Compound; Symmetry; Method; Shear modulus G [GPa]
monoclinic Mn12Ta; P2_1/m, no. 11; ML-LDA; 110